Predictions of a model fitted to DFT (not simulated directly):

Crystal, Space group, System, Functional, Remark, Result
In0.9375Al0.0625As/In0.3125Al0.6875As0.25Sb0.75 on In0.125Al0.875As(110), -, -, ML-HSE06 with spin–orbit coupling, this method failed a lab check, conduction band offset Ec(In₀.₃₁₂₅Al₀.₆₈₇₅As₀.₂₅Sb₀.₇₅) − Ec(In₀.₉₃₇₅Al₀.₀₆₂₅As) 0.5 eV
"tellurium(101̄0) [P3₁21]/hafnium oxide (001) [P4₂/nmc] junction, coincidence cell 2", -, -, ML-r²SCAN+rVV10 with HSE06 band edges, -, valence band offset Ev(Te) − Ev(HfO₂) 4.0 eV
"lanthanum scandate/NaTa₀.₅Sb₀.₅O₃ interface, pseudomorphic on K₀.₅Ag₀.₅NbO₃(001)", -, -, an ML model of a dielectric-dependent hybrid with spin–orbit coupling, this method failed a lab check, valence band offset Ev(LaScO₃) − Ev(NaTa₀.₅Sb₀.₅O₃) 0.5 eV
TcTi on amorphous HfSiO4, -, -, ML-r²SCAN, a learned potential made the glass, W_sep (unrelaxed) 2.4 J/m²
C₂₀H₁₄Br₄N₆O₆, #2, -, ML-HSE, -, predicted band-gap energy 2.9 eV
tungsten mononitride (101̄2) [P6̄m2]/strontium oxide (100) [Fm3̄m] contact, -, -, ML-r²SCAN+rVV10 with HSE06 band edges, this method failed a lab check, Schottky barrier Φn 1.0 eV
YPd₃AuB, #191, -, ML-r²SCAN, -, predicted band-gap energy 0.0 eV
amorphous Si71Pb17B7N5 oxide, -, -, ML-r²SCAN+rVV10, a learned potential made the glass, per-atom formation energy -2.7 eV/atom
film of platinum on diamond(100), -, -, ML-r²SCAN, -, interface energy E_int 3.6 J/m²
amorphous Ti53Ge39Ta8 oxide, -, -, ML-r²SCAN with HSE06's shift, a learned potential made the glass; this method failed a lab check, predicted optical band gap Eg from the Tauc plot 4.3 eV
amorphous Al₀.₇Y₀.₃O₁.₅ deposited on molybdenum disulfide monolayer, -, -, ML-r²SCAN with hybrid band edges, a learned potential made the glass; this method failed a lab check, conduction band offset Ec(Al₀.₇Y₀.₃O₁.₅) − Ec(MoS₂) 2.8 eV
"gallium arsenide/Al₀.₂₅Ga₀.₇₅As₀.₂₅P₀.₇₅ interface, pseudomorphic on InP(001)", -, -, ML-HSE06 with spin–orbit coupling, this method failed a lab check, conduction band offset Ec(Al₀.₂₅Ga₀.₇₅As₀.₂₅P₀.₇₅) − Ec(GaAs) 0.2 eV
CaF2, Fm-3m, "(110) surface, from the bulk band edges", ML-r²SCAN, -, ionization potential (IP) 7.8 eV
zircon-type gadolinium orthovanadate, -, -, ML-r²SCAN+U, without LO-TO splitting, highest optical phonon frequency at Γ 906 cm^-1
Ni4Cd3Sn, Pmmn, -, ML-r²SCAN, -, shear modulus G 40 GPa
phosphorene monolayer supported on molybdenum(110), -, -, ML-r²SCAN+rVV10, -, Wad (unrelaxed) 4.8 J/m²
Sr₂MgO₂Cl₂, #139, -, ML-r²SCANh, without LO-TO splitting, highest optical phonon frequency at Γ 523 cm^-1
amorphous Sb57Ge5Te38, -, -, ML-r²SCAN+rVV10, a learned potential made the glass, ρ 6.0 g/cc
RbCuCoO2, P21, -, ML-r²SCAN+U, without LO-TO splitting, highest optical phonon frequency at Γ 711 cm^-1
film of iron monostannide on O-terminated diamond(100), -, -, ML-r²SCAN, -, interface energy E_int -1.4 J/m²
"In₀.₄₃₇₅Ga₀.₅₆₂₅As₀.₃₁₂₅P₀.₆₈₇₅/AlAsSb (Sb content 56.25%) interface, pseudomorphic on Cd₀.₀₆₂₅Mg₀.₉₃₇₅Se(110)", -, -, ML-HSE06 with spin–orbit coupling, this method failed a lab check, conduction band offset Ec(AlAs₀.₄₃₇₅Sb₀.₅₆₂₅) − Ec(In₀.₄₃₇₅Ga₀.₅₆₂₅As₀.₃₁₂₅P₀.₆₈₇₅) 0.7 eV
crystalline W3Nb on amorphous Al2O3, -, -, ML-r²SCAN, a learned potential made the glass, W_sep (unrelaxed) 2.7 J/m²
Pt₂VGe, #51, -, ML-r²SCAN, -, electrical resistivity at 300 K 47 uOhm cm
palladium disulfide monolayer supported on niobium nitride (100), -, -, ML-r²SCAN+rVV10, -, Wad (unrelaxed) 2.5 J/m²